Approximate values from a learned model for materials that may not exist

[ML-r2SCAN+D3] glassy Ga–Ge–Se (18 at.% Ga, 40 at.% Ge and 42 at.% Se) (remark: a learned potential made the glass): ΔE_form = -0.22 eV/atom
[ML-r2SCAN and HSE06] Ag7Zr6F31 in R-3, no. 148: static k value = 12.9
[ML-DFT (r2SCAN)] Ba2HfMg6ReN9 in Pmn2_1, no. 31: shear modulus μ = 57 GPa
[ML-DFT (PBEsol)] PtAuSb in C2/m, no. 12: estimated bandgap energy = 0.00 eV
[ML-hybrid DFT (HSE06)] Ho2Hf2O7 in Fd-3m (remark: 4f levels left out): estimated bandgap energy = 4.75 eV
[ML-DFT (PBEsol)] Fe5Pt3 in Cmmm, no. 65: intrinsic resistivity at 300 K = 5.6 uOhm cm
[ML-r2SCAN+rVV10 with HSE06 band edges] Bi(0001) in contact with Al-terminated LiAlO2(101): barrier height Φ_Bn = 3.04 eV
[ML-HSE06 + spin-orbit coupling] interface of InAsP (P content 37.5%) with AlGaSb (Al content 43.75%), coherently strained to (001)-oriented InAs (remark: this method failed a lab check): valence band step from Al0.4375Ga0.5625Sb to InAs0.625P0.375 = -0.53 eV
[ML-r2SCAN+rVV10 with HSE06 band edges] rhombohedral Ga2O3(01-12) with a cubic GaP(100) overlayer: valence band step from Ga2O3 to GaP = 3.00 eV
[ML-hybrid DFT (HSE06)] Cs2SrP2O7 in C2/c, neutral O vacancy, O-rich: defect formation enthalpy ΔH_f = 4.62 eV
[ML-r2SCAN+rVV10 with HSE06 band edges] orthorhombic CaZrO3(010) covered by hexagonal C(0001) (remark: this method failed a lab check): barrier height Φ_Bn = 3.63 eV
[ML-DFT (r2SCAN)] LuFe2BeC in Cmcm, no. 63: ΔE_f = -0.17 eV/atom
[ML-DFT (r2SCAN)] Mg5As8 in C2: estimated bandgap energy = 1.12 eV
[ML-HSE06 + spin-orbit coupling] interface of AlAsP (P content 25%) with MgS, coherently strained to (110)-oriented AlAs0.9375P0.0625 (remark: this method failed a lab check): conduction band step from AlAs0.75P0.25 to MgS = 0.30 eV
[ML-DFT (r2SCAN)] CdZnTe2(001)–HfRu interface: interfacial energy = 0.99 J m⁻²
[ML-DFT (r2SCAN)] Mn5Co6Si in Immm, no. 71: incompressibility = 206 GPa